# ML estimates for possibly hypothetical materials

Crystal	Space group	Case	Method	Remark	Result
EuSi2 contact on BeTe (110)	-	-	ML-r2SCAN with HSE06 band edges	this method failed a lab check	barrier height ΦBn 1.63 eV
hexagonal ZrTi2	P6/mmm, No. 191	-	ML-DFT-LDA	-	bulk modulus B0 117 GPa
α-Zn2SiO4 (11-20)/orthorhombic CaZrO3 (100) junction	-	-	ML-r2SCAN+rVV10	this method failed a lab check	work of separation per unit area 1.89 J/m2
Pb3S2BrCl	C2/m	-	ML-r2SCAN meta-GGA	-	hole effective mass 0.55 m₀
monoclinic FrMgSbTe3	P21/m, No. 11	-	ML-r2SCAN meta-GGA	-	optical permittivity ε_opt 7.86
interface of InAsP (P content 93.75%) with In0.1875Al0.75Ga0.0625As0.9375Sb0.0625 (substrate: InP(001))	-	-	ML-HSE06 + spin-orbit coupling	this method failed a lab check	valence band offset of InAs0.0625P0.9375 with respect to In0.1875Al0.75Ga0.0625As0.9375Sb0.0625 -0.18 eV
Pd2B contact on InAlP2 (001)	-	-	ML-r2SCAN with HSE06 band edges	this method failed a lab check	barrier height ΦBn 1.21 eV
Pt2AuH2	I4/mmm	(116) surface	ML-r2SCAN meta-GGA	-	surface energy per unit area 0.93 J/m2
monoclinic NbPO5 (niobyl phosphate)	C2/m, No. 12	-	ML-TASK	-	estimated energy gap 3.51 eV
Ir (001)/ZrSi (111) interface	-	-	ML-r2SCAN+rVV10	this method failed a lab check	interface separation energy 5.13 J/m2
a-Si0.95Sc0.05OxNy (N/(N+O) = 0.5)	-	-	ML-r2SCAN meta-GGA	a learned potential made the glass	ε(0) 6.74
In0.75Ga0.25As/Al0.8125Ga0.1875Sb on AlAs0.25Sb0.75(001)	-	-	ML-HSE06 + spin-orbit coupling	this method failed a lab check	conduction band offset of Al0.8125Ga0.1875Sb with respect to In0.75Ga0.25As 1.27 eV
orthorhombic GaSI	Pca21, No. 29	-	ML-r2SCAN+rVV10	-	CBM effective mass 0.52 m₀
tetragonal MgAu2O4(110) slab	I41, No. 80	-	ML-r2SCAN meta-GGA	-	ionisation energy 6.47 eV
a-B43Fe28Mo14Nb15	-	-	ML-r2SCAN meta-GGA	a learned potential made the glass; the modulus is about 15% above a fully relaxed glass's	modulus of elasticity 230 GPa
orthorhombic LaIr4W6(110) slab	Cmmm, No. 65	-	ML-r2SCAN meta-GGA	-	E_vac − EF 3.75 eV